These notes report only estimates from a machine-learned model of what the named methods would give, not calculations or measurements. Some random noise has been added.

Here the complex binding energy (positive means attraction) for neutral defects for Au on Si's site next to Cd on Ge's site in zinc-blende SiGe (F-43m, an ordered alloy) is given by estimated HSE06 as 1.1 eV.
According to estimated HSE06, the total binding energy (neutral cluster relative to all its separate neutral parts, positive if bound) for a cluster of one In and three Se substituted next to a vacancy in diamond cubic silicon equals about 8.9 eV.
Going by estimated HSE06, the interstitial detachment energy (cost of moving the added interstitial far from the cluster, all species neutral) for the complex formed when the chromium interstitial joins the BiV cluster in diamond-cubic germanium should be 2.15 eV.
Checked the estimated HSE06 binding energy of the complex for neutral defects (positive if bound) for Ca on a lattice site complexed with Te on a lattice site in diamond cubic Si and got about 3.1 eV.
For the binding energy (positive if they attract) (between neutral defects) for interstitial Cu next to interstitial Pd in zinc-blende SiGe (modeled as an ordered alloy), the estimated HSE06 value is 0.4 eV.
Modelling a nearest-neighbor Hf(Ge)–In(Ge) pair in zinc-blende SiGe (F-43m, an ordered alloy) with estimated HSE06, one finds that the association energy (neutral pair from neutral constituents, isolated defects minus complex) is 0.7 eV.
Our estimated HSE06 estimate of the complex binding energy (neutral pair from neutral constituents, positive means attraction) for a substitutional As atom next to a substitutional Al atom in α-germanium is 1.6 eV.
The estimated HSE06 result for the binding energy of the complex (energy cost of separating the pair) for neutral pair from neutral constituents of the Mg(Ge)–Ca(Ge) complex in zinc blende GeSi (#216, long-range-ordered alloy) is 1.3 eV.
For the complex binding energy for neutral defects (positive means attraction) of the Sr$_{Ge}$–Nb$_{i}$ center in diamond-cubic Ge, estimated HSE06 yields 2.2 eV.
Result for a vacancy whose nearest neighbours include one Al and two B in diamond cubic Si (Fd-3m), estimated HSE06 level, total complex binding energy (summed formation energies of the neutral constituents minus that of the neutral cluster): 2.6 eV.
According to estimated HSE06, the capture energy (drop in energy on adding one neutral interstitial to the neutral cluster) for a dopant-vacancy complex of composition Mg4V in α-germanium after capturing the manganese interstitial equals 2.5 eV.
Modelling an Au–Ta defect pair (Au$_{\mathrm{Ge}}$–Ta$_{\mathrm{i}}$) in Ge with estimated HSE06, one finds that the binding energy of the complex (positive = bound) for neutral defects is 1.8 eV.
Going by estimated HSE06, the complex binding energy (isolated defects minus complex) for neutral pair from neutral constituents for the Nb–vacancy pair (Nb_{Ge}–V_{Ge}) in Ge should be 2.58 eV.
